Source of all values: a machine-learned model estimating the named method's output, not calculations or measurements. Some random noise has been added.

For the S2BV complex in Si (Fd-3m) (remark: all defects neutral), the total vacancy-dopant binding energy expected from ML-predicted HSE06 is 6.3 eV.
At the ML-predicted HSE06 level, the sequential binding energy (energy with which the preformed neutral cluster holds one further neutral interstitial) for one Ta atom in an interstitial position attached to a cluster of four P substituted next to a vacancy in germanium is 2.69 eV.
For the binding energy (separated minus paired, all defects neutral) for the nearest-neighbour configuration of the C interstitial and substitutional Ga in germanium, the ML-predicted HSE06 value is 0.8 eV.
Next is W at an interstitial site added to the dopant-decorated vacancy As2V in silicon, where ML-predicted HSE06 puts the trap binding energy (last interstitial only, all species neutral, positive if trapped) at about 2.5 eV.
Method: ML-predicted HSE06; property: total cluster binding energy; structure: the InNV complex in Ge (remark: all defects neutral); value: about 2.8 eV.
Here the interstitial detachment energy (cost of moving the added interstitial far from the cluster, all species neutral) for the complex formed when a single Fe interstitial joins a monovacancy with four Zn substituted in its first shell in Si (Fd-3m) is given by ML-predicted HSE06 as 2.0 eV.
